# ML estimates for possibly hypothetical materials (not calculations)

Within ML-r2SCAN with HSE06's shift, Si$_{17.7}$Mg$_{18.1}$Zr$_{3.5}$O$_{60.6}$ glass (remark: a learned potential made the glass; this method failed a lab check) is found to have a predicted Tauc gap of 5.8 eV.
Zr3In on AlSb(001) was studied in ML-r2SCAN, where its interface energy equals 0.2 J/m².